Estimated by a model fitted to DFT

compound & symmetry & case & functional & result \\
\hline
4H-SiC & P63mc & K replacing a Si atom paired with Si in place of one C atom & ML-HSE06 & binding energy (positive if they attract) (Fermi level at the conduction band's bottom) 0.02 eV \\
wurtzite ZnO & - & complex of the Y-on-Zn substitution and Al substituting for Zn at nearest-neighbour separation & ML-predicted HSE06 & energy gain upon Al_Zn(+1) + Y_Zn(+1) → Al_Zn–Y_Zn(+2) -0.42 eV \\